Estimates from a network trained on simulations (not first-principles results):

ML-r²SCAN gives CaIrAl5(100) (P4/mmm) a surface energy per unit area of 1.25 J m-2.

ML-r²SCAN predicts that LaZrAlZnSi2(001) (Fddd) has a surface energy per unit area of 1.26 J m-2.